Machine-learning estimates for known or invented materials

At the ML-r²SCAN level, K6Nb2BiF17 in No. 119 shows an electronic dielectric constant of 2.2.
At the ML-r²SCAN level, RbBiO2 in No. 15 shows an electronic dielectric constant of 3.7.